Approximate values from a learned model.

Ni8Pd3PtSe16 in C2/m; ML-DFT (r2SCAN); plasma frequency along the direction where it is lowest: 2.21 eV
Sr2Dy2PtNiTe6 in P2_1/m; ML-hybrid DFT (HSE06) (remark: 4f levels left out); estimated direct band gap: 0.74 eV
La2SeO6 in C2/c, neutral La vacancy, La-rich; ML-DFT (r2SCAN); ΔM_net: 1.02 μ_B
3C-SiC(100) contacted by Ni2In; ML-r²SCAN with HSE06 band edges (remark: this method failed a lab check); φBp: 1.51 eV
Sr2NdCu2ScO7 in Ima2; ML-DFT (r2SCAN); average sound velocity: 3.76 km/s
AuSn6Se3Pd2 in C2/m; ML-r²SCAN+rVV10; real part ε1 of the complex permittivity for 633 nm light: -6.2
AuReN2 in P6_3/mmc; ML-DFT (r2SCAN); density ρ: 14.7 g/cm3
BAl2CSN in R-3m, at 300 K; ML-DFT (r2SCAN); Cv-weighted anharmonic phonon linewidth as % of frequency: 0.30